# Output of a DFT surrogate for known or invented materials

Crystal & Space group & System & Method & Remark & Result \\
\hline
amorphous La44Si42Y14 oxide & - & - & an ML model of a learned potential & - & mass density (ρ) 4.7 g/cc \\
Mg4Pt5Zn & P4/mmm & - & ML-r²SCAN & - & Drude plasma frequency 6.6 eV \\
Fe2 Ga1 Ir1 & P4/mmm & - & ML-r²SCAN & - & Drude plasma frequency 4.8 eV \\
Sr$_{x}$Pb$_{1-x}$ZrO$_{3}$ (x = 0.5)/BiInO$_{3}$ interface, coherently strained to (001)-oriented KTaO$_{3}$ & - & - & an ML model of a dielectric-dependent hybrid+SOC & this method failed a lab check & ΔE$_{c}$ (BiInO$_{3}$ relative to Sr$_{0.5}$Pb$_{0.5}$ZrO$_{3}$) -0.6 eV \\
Co8 Mg4 N1 P4 Te15 & Cm & (010) facet & ML-r²SCAN & - & surface energy 0.4 J/m2 \\
Cu3 Hf12 In10 Si1 Sn3 & R3m & - & ML-r²SCAN & - & heat of formation -0.3 eV atom⁻¹ \\
Cs3BiF7 & Cm & (111) surface & ML-r²SCAN & - & surface energy 0.1 J/m2 \\
Ag3Hg2In3Te8 & P-4 & (100) surface & ML-r²SCAN & - & surface energy 0.3 J/m2 \\
B$_{0.68}$Ti$_{0.32}$O$_{0.66}$N$_{0.66}$ glass & - & - & ML-r2SCAN with HSE06's shift & a learned potential made the glass; this method failed a lab check & predicted Tauc gap energy E$_{T}$ 3.3 eV \\
C$_{6}$H$_{5}$NS$_{4}$ & P$\bar{3}$ & - & ML-r2SCAN+rVV10 & - & effective hole mass 5 m_e \\
monolayer MoSe2 on IrO2(110) & - & - & ML-r2SCAN+rVV10 & - & rigid work of separation 0.5 J/m2 \\
Ca1 S2 Zn1 & P$\bar{4}$m2 & (001) facet, from the bulk band edges & ML-r²SCAN & - & IP 5.7 eV \\
tetragonal AlGaAs$_{2}$(001) [zincblende (100)]/orthorhombic Si$_{2}$CN$_{4}$(100) stack & - & - & ML-r2SCAN+rVV10 & this method failed a lab check & work of separation (WoS) 0.9 J/m2 \\
amorphous Ge75Ti25 oxynitride with 28% N & - & - & ML-HSE06 & a learned potential made the glass & predicted energy gap including band tails 3.2 eV \\
Be8 Cd3 & P6$_{3}$/mmc & - & ML-r²SCAN & - & predicted band gap 0.0 eV \\
Re & P63/mmc & dilute Y solute & ML-r²SCAN & - & solution energy E$_{sol}$ (elemental solute reference) 2.7 eV \\
Nb2 S9 & P$\bar{1}$ & P at the S position, at the defect's most favorable μ limit & ML-r2SCAN+rVV10 with HSE06 band edges & further charges may be stable & defect formation enthalpy with the Fermi energy at midgap 1.2 eV \\
K1 Mo2 O8 Pr1 & I$\bar{4}$ & Ta at the Mo position & ML-HSE06 & further charges may be stable; 4f levels left out & (1+/0) defect level above the top of the valence band 1.2 eV \\
S$_{66}$Te$_{26}$Sn$_{4}$Ge$_{4}$ glass & - & - & ML-r2SCAN+rVV10 & a learned potential made the glass & Young's modulus 15 GPa \\
Au4 Ga1 Si1 & Pmc2$_{1}$ & (102) facet & ML-r²SCAN & - & r²SCAN ΔE$_{ads}$(O) -0.4 eV \\
α-zinc orthovanadate & - & - & ML-r2SCAN+U & - & α$_{V}$/3 at 300 K 10 ppm/K \\
yttrium tantalate (YTaO$_{4}$) & P2/c & neutral O monovacancy, μ_O at the O-rich limit & ML-r²SCAN & - & defect formation enthalpy ΔH$_{f}$ 6.3 eV \\
Nb2Fe & Pnma & (001) surface & ML-r²SCAN & - & vacuum work function 4.0 eV \\
C$_{11}$H$_{13}$Cl$_{2}$N$_{3}$OPt & P$\bar{1}$ & - & ML-r2SCAN+rVV10 & - & effective hole mass 11 m_e \\
Cs1 Mo2 O8 Pr1 & Pccm & - & ML-r²SCAN & - & effective hole mass 4 m_e \\
amorphous B82Al18 & - & - & ML-r²SCAN & a learned potential made the glass; the modulus is about 15% above a fully relaxed glass's & Young's modulus 194 GPa \\
Ag2 Te4 Ti1 Tl2 & P4$_{2}$/mcm & - & ML-r²SCAN & - & average LTC at 300 K excluding isotope scattering, from r2SCAN Boltzmann transport calculations 0.29 W/m·K \\
cesium hexachloroprotactinate(IV) (Cs$_{2}$PaCl$_{6}$) & Fm$\bar{3}$m & - & ML-r2SCAN+rVV10 & - & effective hole mass 41 m_e \\
BiNiO2F & Cm & - & ML-r2SCAN+rVV10 & - & heat of formation -1.6 eV atom⁻¹ \\
Ge2 Nb4 O11 S1 & Pc & - & ML-r2SCANh & - & predicted band gap 1.8 eV \\
As8 Ni1 Pt7 Zn16 & P$\bar{6}$2m & - & ML-r²SCAN & - & Drude plasma frequency 3.4 eV \\
Bi1 Co1 Rh1 & Pmmm & (114) facet & ML-r²SCAN & - & vacuum work function 4.2 eV \\